# Machine-learning estimates for materials that may not exist (not calculations)

According to ML-r2SCAN, Y3AgGe3Au in Im-3 has a solar energy absorption of an opaque layer of 49 %.

At the ML-r2SCAN level, Y2ZnGe2 in C2/m shows a solar energy absorption of an opaque layer of 50 %.

According to ML-r2SCAN, V5Ru6Zn in Cmmm has a solar energy absorption of an opaque layer of 37 %.

According to ML-r2SCAN, ordered LaMg3.5Zn0.5AlI2 in P2_1/c has a solar energy absorption of an opaque layer of 52 %.

According to ML-r2SCAN, Pt3Bi in P6_3/mmc has a solar energy absorption of an opaque layer of 38 %.

According to ML-r2SCAN, Mg2Ag5Al in Pbam has a solar energy absorption of an opaque layer of 21 %.

At the ML-r2SCAN level, Y2W5Cu5 in Pmmm shows a solar energy absorption of an opaque layer of 39 %.

At the ML-r2SCAN+rVV10 level, Ti3VTe4 in P-43m shows a solar energy absorption of an opaque layer of 64 %.

According to ML-r2SCAN, Ba2LaReO6 in Fm-3m has a solar energy absorption of an opaque layer of 82 %.

According to ML-r2SCAN, MnC2 in P-1 has a solar energy absorption of an opaque layer of 54 %.

At the ML-r2SCAN level, YZrTaN3 in P21/m shows a solar energy absorption of an opaque layer of 59 %.

At the ML-r2SCAN level, Ta2FeSi6 in C222 shows a solar energy absorption of an opaque layer of 50 %.

According to ML-r2SCAN, Al4Ti5 in I4/mmm has a solar energy absorption of an opaque layer of 42 %.

At the ML-r2SCAN level, La2YPd3Ir2Pt in P3m1 shows a solar energy absorption of an opaque layer of 43 %.

According to ML-r2SCAN, PtAu6In in Amm2 has a solar energy absorption of an opaque layer of 28 %.

According to ML-r2SCAN, SrRh2Si2 in Fddd has a solar energy absorption of an opaque layer of 49 %.